Surrogate-model predictions

diamond cubic Si, Ni_Si-S_Si pair by ML-estimated HSE06 (remark: shallow levels aren't counted) → +2/+1 thermodynamic level (from VBM) 0.22 eV